# Approximate values from a learned model for possibly hypothetical materials (not simulated directly)

ML-HSE gives monoclinic La8 N1 Na7 O14 in #8 a predicted bandgap of 3.14 eV.

ML-G0W0 with spin-orbit coupling gives AgCd2GaTe4 in I-42m a predicted bandgap of 1.33 eV.

ML-HSE predicts that tetragonal Bi1 Ca1 Ge1 Ir1 in #129 has a predicted bandgap of 0.00 eV.

ML-G0W0 with spin-orbit coupling gives triclinic Ca14 Sb4 Se5 Te3 in #1 a predicted bandgap of 2.13 eV.

ML-HSE gives orthorhombic Pd2 Se8 Ta9 Ti3 in #63 a predicted bandgap of 0.00 eV.

ML-HSE gives tetragonal Al1 Cs1 O4 Rb1 Tl1 in #82 a predicted bandgap of 3.21 eV.

ML-HSE predicts that monoclinic Ag1 Hf1 Rb1 S3 in #11 has a predicted bandgap of 1.86 eV.

ML-HSE gives monoclinic Au1 Ba6 N1 Zn2 in #14 a predicted bandgap of 0.00 eV.

ML-HSE predicts that cubic Mn1 O7 Ru3 W1 Zr4 in #216 has a predicted bandgap of 0.00 eV.

ML-DD-r2SCANH gives ScOF in P-6m2 a predicted bandgap of 7.23 eV.

ML-HSE predicts that tetragonal Ga3 Mn4 V1 in #123 has a predicted bandgap of 0.00 eV.

ML-HSE predicts that SrAgScTe2S in Cmcm has a predicted bandgap of 1.18 eV.

ML-HSE gives trigonal La3 N6 P2 Sc1 in #164 a predicted bandgap of 1.34 eV.

ML-HSE06 with spin-orbit coupling predicts that tetragonal Bi3 K1 Mg4 in #123 has a predicted bandgap of 0.52 eV.

ML-HSE06 with spin-orbit coupling gives tetragonal ordered ZnS0.5Se0.5 in #115 a predicted bandgap of 2.70 eV.

ML-DD-r2SCANH gives orthorhombic B2 Ni1 Y1 in #62 a predicted bandgap of 0.14 eV.

ML-HSE predicts that orthorhombic Lu1 Mn2 O5 in #55 has a predicted bandgap of 3.10 eV.

ML-HSEsol predicts that cubic F1 O4 Rb1 S1 Zn1 in #198 has a predicted bandgap of 6.81 eV.

ML-HSE gives hexagonal Au9 Bi9 Cs14 K3 Rb1 in #194 a predicted bandgap of 1.20 eV.

ML-HSE gives monoclinic Br4 F2 Rb2 Ti1 in #8 a predicted bandgap of 2.80 eV.

ML-HSE predicts that orthorhombic Ce1 Hf4 O12 Ta1 in #18 has a predicted bandgap of 3.34 eV.

ML-HSE gives tetragonal Ba2 F1 In1 O3 in #129 a predicted bandgap of 3.64 eV.

ML-HSE predicts that tetragonal Cu1 In3 Mg4 in #123 has a predicted bandgap of 0.00 eV.

ML-HSE predicts that monoclinic Mg1 N4 Sc2 Si1 in #11 has a predicted bandgap of 2.12 eV.

ML-HSE predicts that hexagonal O1 S1 Sr2 in #194 has a predicted bandgap of 3.86 eV.

ML-HSE gives Mg3ScN3 in P63/mcm a predicted bandgap of 2.46 eV.

ML-HSE predicts that Ni4Ag4SeSO12 in C2/m has a predicted bandgap of 2.09 eV.

ML-HSE gives triclinic Ge11 H13 O9 P3 Zn1 in #2 a predicted bandgap of 3.58 eV.

ML-HSE predicts that Ba2AuSi17 in Imma has a predicted bandgap of 0.00 eV.

ML-HSE predicts that monoclinic Cl10 I6 Mg3 S4 in #15 has a predicted bandgap of 2.31 eV.

ML-HSE gives orthorhombic Li2 Se3 Zr1 in #63 a predicted bandgap of 1.43 eV.

ML-HSE predicts that trigonal Cs1 I6 Pb1 Pu1 in #149 has a predicted bandgap of 2.94 eV.